A fitted model's guesses for materials that may not exist (not simulated directly).

Calculations on cubic Ta3Sb4 (No. 220) with ML-DFT-HSE06 yield a predicted E_gap of 0.0 eV.
With ML-DFT-HSE06, we obtain for Na2LiTa3O9 (P21) a predicted E_gap of 4.5 eV.
With ML-GW (G₀W₀@HSE06), we obtain for cubic Pd3Bi3Th3Kr (No. 216) a predicted E_gap of 0.4 eV.
With ML-DFT-HSE06, we obtain for BaMg2WN4 (P3121) a predicted E_gap of 3.7 eV.
Calculations on monoclinic Ag6Cu3Sc2Sb3S15 (No. 4) with ML-DFT-HSE06 yield a predicted E_gap of 1.4 eV.
With ML-DFT-HSE06, we obtain for rhombohedral GaAl62Mo (No. 160) a predicted E_gap of 0.0 eV.
With ML-DFT-HSE06, we obtain for monoclinic MoTe2Rh6 (No. 12) a predicted E_gap of 0.0 eV.
With ML-DFT-HSE06, we obtain for trigonal Zn9Be3Cs4Fr12H40 (No. 143) a predicted E_gap of 4.3 eV.
Calculations on cubic ordered CdSe0.875S0.125 (No. 216) with an ML model of an optimally tuned hybrid with spin-orbit coupling yield a predicted E_gap of 1.8 eV.
With ML-DFT-HSE06, we obtain for triclinic OsTlSOF5 (No. 2) a predicted E_gap of 2.6 eV.
Calculations on tetragonal Mg2Zr6Al5Po5Sb3Pd6 (No. 122) with ML-DFT-HSE06 yield a predicted E_gap of 0.6 eV.
With ML-DFT-HSE06, we obtain for monoclinic TmPmS3 (No. 14) (remark: 4f levels left out) a predicted E_gap of 2.4 eV.
With ML-DFT-HSE06, we obtain for orthorhombic Ga5AgS8 (No. 38) a predicted E_gap of 1.9 eV.
With ML-DFT-HSE06, we obtain for hexagonal SnNiLa (No. 194) a predicted E_gap of 0.0 eV.
Calculations on tetragonal Bi4Cr15S8 (No. 87) with ML-DFT-HSE06 yield a predicted E_gap of 0.0 eV.
Calculations on double perovskite NbGaCa2O6 with ML-DFT-HSE06 yield a predicted E_gap of 5.3 eV.